Surrogate-model predictions

monoclinic hafnium oxide (P2_1/c), pair made of Ni at an interstitial site and Cr at an interstitial site
functional: ML-predicted HSE06
remark: shallow levels aren't counted
(-2/-1) level relative to the valence band maximum: 5.32 eV

sapphire (alumina), pair made of substitutional W on the Al site and substitutional Li on the Al site
functional: ML-HSE06
remark: shallow levels aren't counted
(-1/0) level relative to the valence band maximum: 4.33 eV